Neural-network predictions for materials that may not exist (not calculations).

crystal	space group	system	method	remark	defect formation energy for a midgap Fermi level, minimized over the allowed atomic chemical potentials [eV]
SnSe	Pnma	interstitial Li	an ML model of the study of a defect (r2SCAN+rVV10, against HSE06's band edges)	further charges may be stable	0.7